| compound | space group | case | functional | remark | ionization energy [eV] |
|---|---|---|---|---|---|
| (1 1 1)-oriented Y<sub>3</sub>CoPtF<sub>15</sub> surface | C2, monoclinic | from the bulk band edges | ML-r2SCAN+U | - | 7.68 |
| (0 0 1)-oriented BaW<sub>2</sub>PoO<sub>9</sub> surface | P2<sub>1</sub>, monoclinic | from the bulk band edges | ML-r2SCAN | - | 7.19 |
| (0 0 1)-oriented Zn<sub>2</sub>SnGeP<sub>4</sub> surface | I-42m, tetragonal | from the bulk band edges | ML-r2SCAN | - | 4.89 |
| (1 0 0)-oriented Mg<sub>3</sub>AlO<sub>4</sub>F surface | I4/mcm, tetragonal | from the bulk band edges | ML-r2SCAN | - | 5.77 |
| (0 0 1)-oriented LaNiF<sub>5</sub> surface | C2/c, monoclinic | from the bulk band edges | ML-r2SCAN+U | - | 7.91 |
| (0 0 1)-oriented PrSeCl surface | P4/nmm, tetragonal | from the bulk band edges | ML-r2SCAN+rVV10 | 4f levels left out | 6.34 |
| (2 0 -1)-oriented Ag<sub>2</sub>GeO<sub>2</sub>F<sub>4</sub> surface | C2/m, monoclinic | from the bulk band edges | ML-HSE06 | - | 8.74 |
| (0001)-oriented Be<sub>12</sub>Sn<sub>2</sub>O<sub>15</sub> surface | P3m1, trigonal | from the bulk band edges | ML-r2SCAN+U | - | 5.41 |
| (0 0 1)-oriented CaVO<sub>4</sub> surface | I4<sub>1</sub>md, tetragonal | from the bulk band edges | ML-r2SCAN+U | - | 6.77 |
| Y3Ge2O8Cl | Pnma | (110) surface, from the bulk band edges | ML-HSE06 | - | 8.51 |
| Ca2Y2O5 | I4/mmm | (110) surface, from the bulk band edges | ML-HSE06 | - | 5.16 |
| La3SiN4F | Pnma | (100) surface, from the bulk band edges | ML-HSE06 | - | 4.61 |
| (1 0 0)-oriented RbAg<sub>2</sub>TaS<sub>4</sub> surface | Ama2, orthorhombic | from the bulk band edges | ML-HSE06 | - | 5.14 |
| Mg5Cu10Ge5Te12S8 | Amm2 | (010) surface, from the bulk band edges | ML-HSE06 | - | 5.39 |
| (0 1 0)-oriented MgZnHgF<sub>6</sub> surface | P-1, triclinic | from the bulk band edges | ML-HSE06 | - | 9.43 |
| (0 0 1)-oriented Ba<sub>5</sub>CaSe<sub>6</sub> surface | C2/m, monoclinic | from the bulk band edges | ML-HSE06 | - | 4.57 |
| potassium amide (KNH<sub>2</sub>) | P2<sub>1</sub>/m, monoclinic | (1 1 0)-oriented surface, from the bulk band edges | ML-r2SCAN+rVV10 | - | 3.16 |
| (1 0 1)-oriented K<sub>2</sub>CeNpTe<sub>4</sub> surface | P2/m, monoclinic | from the bulk band edges | ML-r2SCAN+rVV10 | - | 3.82 |
| LaY3S6 | P21/m | (100) surface, from the bulk band edges | ML-r2SCAN | - | 5.37 |
| (0 0 1)-oriented Tl<sub>2</sub>PdCl<sub>4</sub> surface | P4/ncc, tetragonal | from the bulk band edges | ML-HSE06 | - | 6.08 |
| niobium pentoxide (Nb<sub>2</sub>O<sub>5</sub>) | Pmmn, orthorhombic | (0 0 1)-oriented surface, from the bulk band edges | ML-HSE06 | - | 9.37 |
| CoGaO(AsO<sub>4</sub>) | Pnma, orthorhombic | (0 0 1)-oriented surface, from the bulk band edges | ML-r2SCAN+U | - | 6.98 |
| (0 1 0)-oriented Rb<sub>6</sub>PdGe<sub>2</sub>S<sub>8</sub> surface | P-1, triclinic | from the bulk band edges | ML-HSE06 | - | 4.24 |
| (1 0 1)-oriented MgCu<sub>5</sub>NiW<sub>2</sub>O<sub>12</sub> surface | P4mm, tetragonal | from the bulk band edges | ML-HSE06 | - | 5.95 |